Estimates from a network trained on simulations for materials that may not exist:

[ML-r²SCAN] amorphous In18Si17Te65 (remark: a learned potential made the glass): static dielectric constant = 16
[ML-r2SCAN, with HSE06's ε∞] Ba3Sr3Sn8O24 (space group C2/c): ε(0) = 14
[an ML model of a dielectric-dependent hybrid + SOC] β-AlGaO₃/β-Al₀.₇₅In₀.₅Ga₀.₇₅O₃ interface (substrate: β-AlIn₀.₅Ga₀.₅O₃(001)) (remark: this method failed a lab check): conduction-band offset (second layer minus the first layer) = -0.7 eV
[ML-r2SCAN+U] Ba₂CrSnO₆ (space group C2/m, No. 12): valence-band hole effective mass = 5 m0
[ML-r2SCAN+rVV10] C₁₄H₁₆K₂F₆N₆O₈S₂ (010) (space group C2/m, No. 12), from the bulk band edges: VBM depth below vacuum = 5.8 eV
[ML-r²SCAN] melt-quenched amorphous In₀.₄₆Sn₀.₂₄Mg₀.₂Pb₀.₁O₁.₄₇ (remark: a learned potential made the glass): static dielectric constant = 16
[ML-r²SCAN] Zr₂Co₂Ge₂C (space group P-1, No. 2): plasma frequency = 2.3 eV
[ML-r2SCAN+rVV10] K₂Li₂ZnNiO₄ (space group Ibam, No. 72): CBM effective mass = 8 m0
[ML-r2SCAN with HSE06's shift] melt-quenched amorphous Ge₀.₂₂Si₀.₁₅Sb₀.₁₄Te₀.₄₉ (remark: a learned potential made the glass; this method failed a lab check): predicted Tauc gap energy ET = 0.7 eV
[ML-r2SCAN+rVV10] melt-quenched amorphous Ga₀.₆₅Ge₀.₂Zn₀.₁₅O₁.₅₂₅ (remark: a learned potential made the glass): Young's modulus of elasticity = 100 GPa
[ML-HSE] LiTaF6 (space group R-3), F vacancy (remark: further charges may be stable): transition level ε(+/0) measured from the VBM = 6.9 eV
[ML-r²SCAN] barium ruthenate (BaRuO₃) (space group P6₃/mmc, No. 194), (10-13) slab: work function φ = 3.9 eV